Machine-learning estimates, not calculations

compound, functional, remark, work of interfacial separation [J/m^2]
tetragonal TaAs(101)/cubic CdS(100) interface, ML-r²SCAN+rVV10, this method failed a lab check: work of separation, 2.42
cubic MgPd(110)/orthorhombic Ru₂Si(001) interface, ML-r²SCAN+rVV10, -, 2.92
hexagonal Co(0001)/α-GaF₃(11-20) interface, ML-r²SCAN+rVV10, this method failed a lab check: work of separation, 0.67
cubic CoGa(110)/tetragonal BiOBr(001) interface, ML-r²SCAN+rVV10, this method failed a lab check: work of separation, 0.29